# ML estimates for real and hypothetical materials

The (001) surface of TlNi4Te3 (space group P4/mmm) was studied in ML-PBEsol, where its work function Φ equals 3.27 eV. Within ML-r²SCAN, LaRh2SbAs (121) (space group No. 1) is found to have a work function Φ of 3.99 eV. The (20-21) surface of ScFe3Si2 (space group P6/mmm) was studied in ML-r²SCAN, where its work function Φ equals 4.10 eV. Within ML-PBEsol, Mn2PtN (021) (space group No. 59) is found to have a work function Φ of 4.57 eV. The (10-13) surface of Y3IrPt2In3 (space group P-62m) was studied in ML-r²SCAN, where its work function Φ equals 3.68 eV. Within ML-r²SCAN, the (110) surface of W3Ni (space group I-42m) is found to have a work function Φ of 4.52 eV. Within ML-r²SCAN, ScTi5 (20-21) (space group No. 191) is found to have a work function Φ of 3.56 eV. V2Si (012) (space group No. 70) was studied in ML-r²SCAN, where its work function Φ equals 4.23 eV. The (102) surface of ZrTiC2 (space group Pmmm) was studied in ML-r²SCAN, where its work function Φ equals 4.15 eV. Within ML-r²SCAN, Ti2Sn2Nb2S3 (0001) (space group No. 164) is found to have a work function Φ of 4.88 eV. Within ML-r²SCAN, TiCo4Rh (100) (space group No. 216) is found to have a work function Φ of 4.42 eV. Within ML-r²SCAN, Pd2F (130) (space group No. 36) is found to have a work function Φ of 5.49 eV. Within ML-r²SCAN, ScTiGe4 (010) (space group No. 38) is found to have a work function Φ of 4.31 eV. Within ML-r²SCAN, the (112) surface of GdNiGe4 (space group Cmcm) is found to have a work function Φ of 4.17 eV. Within ML-r²SCAN, MnPb3 (001) (space group No. 2) is found to have a work function Φ of 3.85 eV. Within ML-r²SCAN, Sc2Al4Cu7Sb2Au (10-11) (space group No. 191) is found to have a work function Φ of 4.28 eV.